{"compound": "Re8Ca3Se16 (1 1 -1) surface", "space_group": "P-1, #2", "method": "ML-r2SCAN+rVV10", "IP [eV]": 4.91}
{"compound": "TaAgK2Se4 (0 1 0) surface", "space_group": "Fddd, #70", "method": "ML-r2SCAN meta-GGA", "IP [eV]": 5.15}
{"compound": "YNaTe2 (10-14) surface", "space_group": "R-3m, #166", "method": "ML-r2SCAN+rVV10", "IP [eV]": 5.05}
{"compound": "CaZnS2", "space_group": "I-42d", "system": "(100) surface", "method": "ML-r2SCAN+rVV10", "IP [eV]": 5.76}
{"compound": "PdCdSe2 (2 2 1) surface", "space_group": "P42/mmc, #131", "method": "ML-r2SCAN meta-GGA", "IP [eV]": 5.47}
{"compound": "AlRuFeNb (0 0 1) surface", "space_group": "P4/nmm, #129", "method": "ML-r2SCAN meta-GGA", "IP [eV]": 4.08}
{"compound": "beta-Ca3N2 (01-12) surface", "method": "ML-r2SCAN meta-GGA", "IP [eV]": 2.96}
{"compound": "In2BP3 (1 1 6) surface", "space_group": "I-4m2, #119", "method": "ML-r2SCAN+rVV10", "IP [eV]": 5.32}
{"compound": "Co2GeO4 (1 1 0) surface", "space_group": "Cm, #8", "method": "ML-r2SCAN meta-GGA", "IP [eV]": 5.14}
{"compound": "GaKRb2As2 (0 1 0) surface", "space_group": "P-1, #2", "method": "ML-r2SCAN+rVV10", "IP [eV]": 2.05}
{"compound": "TlLi2O3H3 (0 0 1) surface", "space_group": "P21/m, #11", "method": "ML-r2SCAN+rVV10", "IP [eV]": 5.07}
{"compound": "NbCu3O4 (1 0 2) surface", "space_group": "I-42m, #121", "method": "ML-r2SCAN+U", "IP [eV]": 5.11}
{"compound": "Ca2GeO4", "space_group": "Fd-3m", "system": "(331) surface", "method": "ML-r2SCAN meta-GGA", "IP [eV]": 4.79}
{"compound": "Sr2K3SbS6 (1 1 0) surface", "space_group": "C2/m, #12", "method": "ML-r2SCAN meta-GGA", "IP [eV]": 4.17}
{"compound": "Rb2WO4", "space_group": "Pnma", "system": "(112) surface", "method": "ML-r2SCAN+rVV10", "IP [eV]": 6.38}
{"compound": "WO6S (1 0 1) surface", "space_group": "P21/c, #14", "method": "ML-r2SCAN+rVV10", "IP [eV]": 9.23}
{"compound": "TaBi3La12O28 (1 0 0) surface", "space_group": "C2/m, #12", "method": "ML-r2SCAN meta-GGA", "IP [eV]": 4.57}
{"compound": "HfO2", "space_group": "Pbcn", "system": "(110) surface", "method": "ML-r2SCAN meta-GGA", "IP [eV]": 6.71}
{"compound": "Rb4SrP4PbO12 (1 0 0) surface", "space_group": "P1, #1", "method": "ML-r2SCAN meta-GGA", "IP [eV]": 4.94}
{"compound": "SiRhSe (0 0 1) surface", "space_group": "Pbca, #61", "method": "ML-r2SCAN+rVV10", "IP [eV]": 5.57}
{"compound": "LaB3O6 (0 1 0) surface", "space_group": "P21/c, #14", "method": "ML-r2SCAN meta-GGA", "IP [eV]": 6.83}
{"compound": "Rb2Ge2Se5 (10-11) surface", "space_group": "R3, #146", "method": "ML-r2SCAN+rVV10", "IP [eV]": 4.91}
{"compound": "Ge2OF2", "space_group": "C2/m", "system": "(203) surface", "method": "ML-r2SCAN+rVV10", "IP [eV]": 6.00}
{"compound": "Mg2CdSe3", "space_group": "Cc", "system": "(010) surface", "method": "ML-r2SCAN+rVV10", "IP [eV]": 6.43}